Approximate values: calculated results with some random noise added.

Question: For the Cu₂O(110)/rhombohedral GeTe(112̄0) heterojunction, what is the conduction offset (film less substrate) in approximate r2SCAN+rVV10 with HSE06 band edges? Answer: 0.6 eV.
The binding energy (positive if they attract) (Y_La(0) + O_i(0) → Y_La–O_i(0)) obtained with approximate hybrid DFT (HSE06) for a defect pair of Y on the La site and the O self-interstitial (Y(La)–Oᵢ) in hexagonal lanthana (P3̄m1) is 0.26 eV.
For a defect pair of La on the Zr site and N on the O site (La(Zr)–N(O)) in HfZrO₄ (HZO) (Pc, chemically ordered alloy), the approximate hybrid DFT (HSE06) binding energy (positive if they attract) (La_Zr(-1) + N_O(+1) → La_Zr–N_O(0)) is 0.8 eV.
For Clᵢ migration in wurtzite beryllia (P6₃mc, 1+ charge state), the migration barrier (within the (0 0 1) plane) expected from approximate DFT (r2SCAN) is 2.42 eV.
Q: What is the approximate hybrid DFT (HSE06) partition energy (inside Si0.5Ge0.5 less inside Si) for C replacing Ge or Si at the interface between Si₀.₅Ge₀.₅ and the Si(110) substrate (1.19 x 10^14 cm^-2) (remark: the alloy is an ordered stand-in)? A: 0.0 eV.
For reference, the approximate DFT (r2SCAN) lowest energy found relative to the nearest pair (charge 0, 4.8 Å apart) for a defect pair of N on the O site and Si on the Sc site (N(O)–Si(Sc)) in cubic scandia (Ia3̄) is about 0.62 eV.
As for Ga on As's site next to a vacancy of As in zinc-blende GaAs (F-43m) (remark: Ga_As–v_As(-3) can rearrange into a lower defect; Ga_As–v_As can rearrange into a lower defect), the transition level above valence band (-1/-3) with approximate DFT (r2SCAN) comes out at about 0.75 eV.
The approximate DFT (r2SCAN) functional places the free energy of segregation to grain boundaries for Mo-doped hcp-Co at 450 K at about -0.30 eV.
Entry for Zr on La's site next to a vacancy of La in hexagonal La2O3 (P-3m1) (remark: the host may rearrange around Zr_La–v_La(-4); Zr_La–v_La(-4) may not be converged): approximate hybrid DFT (HSE06) transition level below conduction band (-3/-4) = about 0.22 eV.
Approximate r2SCAN with HSE06 band edges puts the electron barrier for the ZnO(0001̄)–PdTe interface (remark: this method failed its lab check) at about 1.51 eV.
For the transition level below conduction band (+1/0) for a defect pair of substitutional As and substitutional Sn (As(C)–Sn(C)) in C (carbon) (Fd3̄m) (remark: As_C–Sn_C(+1) may not be converged; As_C–Sn_C(0) may not be converged), the approximate hybrid DFT (HSE06) value is 0.4 eV.
The table lists the approximate r2SCAN+rVV10 unrelaxed work of separation for monolayer ZrNCl in contact with Ni(110) as 0.91 J/m².
